crystal	symmetry	case	functional	lattice contribution to the thermal diffusivity [mm²/s]
TlHoSe$_{2}$	No. 166	T = 300 K	ML-r²SCAN+rVV10	1.14
AgCuIn$_{2}$Ge$_{2}$Se$_{8}$	No. 15	T = 300 K	ML-r2SCAN meta-GGA	0.44
BaNdFe$_{5}$Sb$_{3}$O$_{14}$	No. 4	T = 300 K	ML-r²SCAN+U	0.71
Zn2NiO3	P-3m1	at 300 K	ML-r²SCAN+U	2.77